Within ML-HSE06 + spin-orbit coupling, the junction between GaSb and In<sub>0.25</sub>Al<sub>0.75</sub>As<sub>0.1875</sub>Sb<sub>0.8125</sub> (substrate: GaSb(001)) (remark: this method failed a lab check) is found to have a VBO (GaSb relative to In<sub>0.25</sub>Al<sub>0.75</sub>As<sub>0.1875</sub>Sb<sub>0.8125</sub>) of 0.39 eV.